{"formula": "Hf3CrC3", "sg": "Cm", "case": "(001) surface", "xc": "ML-r2SCAN", "work function [eV]": 3.74}
{"formula": "Ca26ZnPd18", "sg": "Pm", "case": "(001) surface", "xc": "ML-r2SCAN", "work function [eV]": 2.83}
{"formula": "Cr3Si-type Ta3Pt", "case": "(111) surface", "xc": "ML-r2SCAN", "work function [eV]": 3.97}
{"formula": "V3O", "sg": "P2_1/m", "case": "(100) surface", "xc": "ML-r2SCAN", "work function [eV]": 4.25}
{"formula": "La3CBi", "sg": "Pnma", "case": "(001) surface", "xc": "ML-r²SCAN+rVV10", "work function [eV]": 2.52}
{"formula": "Mg4Sn3", "sg": "I-43d", "case": "(100) surface", "xc": "ML-r2SCAN", "work function [eV]": 4.00}
{"formula": "La3Au", "sg": "Pnma", "case": "(001) surface", "xc": "ML-r2SCAN", "work function [eV]": 2.81}
{"formula": "GaVO2", "sg": "R-3m", "case": "(0001) surface", "xc": "ML-r2SCAN", "work function [eV]": 4.03}